Machine-learning estimates, not calculations

## Pm-3m NiAl(110) on Pnma GdScO3(100)
estimated r2SCAN+rVV10 results
remark: this method failed a lab check: work of separation
work of separation: 1.52 J m⁻²

## B-ended aluminium diboride-type TaB₂(0001) covered by Sn(100)
estimated r2SCAN+rVV10 results
remark: this method has passed no lab check, and failed one on pairs that react
work of separation: 1.45 J m⁻²

## Fm-3m Au(110) on P213 ZrOS(110)
estimated r2SCAN+rVV10 results
remark: this method failed a lab check: work of separation
work of separation: 1.1 J m⁻²

## Fm-3m CaSe(100) on R-3m KHoS2(0001)
estimated r2SCAN+rVV10 results
work of separation: 0.21 J m⁻²

## TaN(101̄1) [P6̄m2] deposited on MnAs(101̄0) [P6₃/mmc]
estimated r2SCAN+rVV10 results
work of separation: 2.55 J m⁻²

## Bi(0001) [R3̄m] deposited on NdHg(100) [Pm3̄m]
estimated r2SCAN+rVV10 results
work of separation: 1.7 J m⁻²

## P63/mmc Ru(10-11) on Fm-3m ZrO2(111)
estimated r2SCAN+rVV10 results
remark: this method failed a lab check: work of separation
work of separation: 1.53 J m⁻²

## Zn(0001) [P6₃/mmc] deposited on CaCd₂Sb₂(101̄1) [P3̄m1]
estimated r2SCAN+rVV10 results
remark: this method failed a lab check: work of separation
work of separation: 0.82 J m⁻²